These calculated values have been blurred a little, so none is exact.

For the Al₀.₅In₀.₅As–Al₀.₃₁₂₅In₀.₆₈₇₅As heterointerface, coherently strained to (001)-oriented InP, the electron barrier from the first layer into the second layer at the approximate HSE06 + spin-orbit coupling level of theory is -0.3 eV.
In the approximate dielectric-dependent hybrid + spin-orbit coupling description of Ba0.5Sr0.5HfO3/SrZrO3 on LaIn0.5Y0.5O3(001) (remark: this method failed a lab check: barrier for electrons), the electron barrier from the first layer into the second layer is about 0.12 eV.
Estimated electron barrier from the first layer into the second layer for the NaTaO₃–Na₀.₅K₀.₅TaO₃ heterointerface, coherently strained to (001)-oriented NaTaO₃ (remark: this method failed a lab check: barrier for electrons) (approximate dielectric-dependent hybrid + spin-orbit coupling): -0.2 eV.
Going by approximate HSE06 + spin-orbit coupling, the electron barrier from the first layer into the second layer for the AlSb₀.₈₇₅As₀.₁₂₅–Ga₀.₉₃₇₅Al₀.₀₆₂₅Sb heterointerface, coherently strained to (001)-oriented Al₀.₁₂₅Ga₀.₈₇₅Sb should be about -0.43 eV.
For the In₀.₇₅Ga₀.₂₅As₀.₁₈₇₅P₀.₈₁₂₅–Al₀.₈₁₂₅In₀.₁₈₇₅As heterointerface, coherently strained to (001)-oriented In₀.₁₈₇₅Al₀.₈₁₂₅As, the approximate HSE06 + spin-orbit coupling electron barrier from the first layer into the second layer is 0.6 eV.
Modelling In0.375Al0.625As0.5625P0.4375/InP on InP(001) with approximate HSE06 + spin-orbit coupling, one finds that the electron barrier from the first layer into the second layer is -0.2 eV.
According to approximate dielectric-dependent hybrid + spin-orbit coupling, the electron barrier from the first layer into the second layer for KNbO3/BiGa0.75In0.25O3 on BiGa0.75In0.25O3(001) (remark: this method failed a lab check: barrier for electrons) equals 1.32 eV.
Q: What is the approximate HSE06 + spin-orbit coupling electron barrier from the first layer into the second layer for GaSb/In0.9375Ga0.0625As0.8125Sb0.1875 on GaSb(001)? A: -1.1 eV.
Method: approximate HSE06 + spin-orbit coupling; property: electron barrier from the first layer into the second layer; structure: the GaAs₀.₃₁₂₅P₀.₅Sb₀.₁₈₇₅–GaSb₀.₀₆₂₅P₀.₉₃₇₅ heterointerface, coherently strained to (001)-oriented GaAs; value: about -0.43 eV.
At the approximate HSE06 + spin-orbit coupling level, the electron barrier from the first layer into the second layer for the ZnSe–MgS heterointerface, coherently strained to (110)-oriented MgS is about 0.57 eV.
Approximate HSE06 + spin-orbit coupling | the In₀.₁₂₅Al₀.₆₈₇₅Ga₀.₁₈₇₅N–AlN heterointerface, coherently strained to (0001)-oriented AlN | electron barrier from the first layer into the second layer | 1.37 eV
For the electron barrier from the first layer into the second layer for the Sn₀.₀₃₁₂₅Si₀.₉₆₈₇₅–Ge₀.₂₅Si₀.₇₅ heterointerface, coherently strained to (110)-oriented Si₀.₇₅Ge₀.₂₅, the approximate HSE06 + spin-orbit coupling value is 0.05 eV.
Entry for the Al₀.₆₈₇₅In₀.₃₁₂₅As–In₀.₁₈₇₅Ga₀.₈₁₂₅As₀.₃₇₅Sb₀.₆₂₅ heterointerface, coherently strained to (001)-oriented InP: approximate HSE06 + spin-orbit coupling electron barrier from the first layer into the second layer = about -0.5 eV.
Going by approximate HSE06 + spin-orbit coupling, the electron barrier from the first layer into the second layer for the AlSb₀.₈₇₅As₀.₁₂₅–InAs heterointerface, coherently strained to (001)-oriented InAs should be about -1.39 eV.
For In0.6875Al0.3125As/InP on InP(110), the electron barrier from the first layer into the second layer expected from approximate HSE06 + spin-orbit coupling is about -0.07 eV.
Within the approximate dielectric-dependent hybrid + spin-orbit coupling approximation, the electron barrier from the first layer into the second layer for the β-In₀.₅Al₀.₅GaO₃–β-Ga₁.₇₅Al₀.₂₅O₃ heterointerface, coherently strained to (010)-oriented β-Ga₂O₃ takes the value 0.44 eV.
